A fitted model's guesses for known or invented materials (not first-principles results):

When tetragonal In₄SbSe₃ [#139] is calculated with ML-r²SCAN+rVV10, the longitudinal sound velocity is 3.78 km s⁻¹. We ran ML-r2SCAN on monoclinic Ir₂AgIn₄MnBa₂ [#4] and found that its longitudinal sound velocity is 3.26 km s⁻¹. We ran ML-r2SCAN on LaHf2Ni9 [R-3m] and found that its longitudinal sound velocity is 5.03 km s⁻¹. We ran ML-r²SCAN+U on Mn2ZrF8 [C2/m] and found that its longitudinal sound velocity is 4.82 km s⁻¹.